Values estimated by a neural network for possibly hypothetical materials.

Within ML-r2SCAN+rVV10, glassy Nb2O5-La2O3-SiO2 (16.8 mol% La2O3 and 13.1 mol% SiO2, balance Nb2O5) (remark: a learned potential made the glass) is found to have a density of 4.63 g/cm³.